crystal  symmetry  case  functional  formation energy E_f [eV]
In2GeSe5  C2221, No. 20  neutral Se vacancy, Se-rich  ML-r2SCAN+rVV10  1.32
Y2NICl2  C2/m, No. 12  neutral Cl vacancy, Cl-rich  ML-r2SCAN+rVV10  4.58
Gd3InO6  Cm, No. 8  neutral Gd vacancy, Gd-rich  ML-DFT-r2SCAN  12.94
Mn2SbIrO10  Pnma, No. 62  neutral Mn vacancy, Mn-rich  ML-r2SCAN+U  8.51
MgAl2Si6O16  P1, No. 1  neutral O vacancy, O-rich  ML-DFT-r2SCAN  5.50
Sr2Ag7ZnP3  I-4m2, No. 119  neutral Zn vacancy, Zn-rich  ML-DFT-r2SCAN  1.17
K2Ge3Tl  R-3m, No. 166  neutral Ge vacancy, Ge-rich  ML-DFT-r2SCAN  1.04
ordered Ga0.5Al0.5Sb  P-4m2, No. 115  neutral Al vacancy, Al-rich  ML-DFT-r2SCAN  2.75
Ag4Al2O5  Pnna  neutral O vacancy, O-rich  ML-DFT-r2SCAN  3.14
TiTaFe4  F-43m, No. 216  neutral Ta vacancy, Ta-rich  ML-DFT-r2SCAN  3.14
Sn4MoPt4Se3S3  P21, No. 4  neutral Se vacancy, Se-rich  ML-DFT-r2SCAN  2.77
Tl2Au4Se3  Pmmn  neutral Se vacancy, Se-rich  ML-DFT-r2SCAN  1.41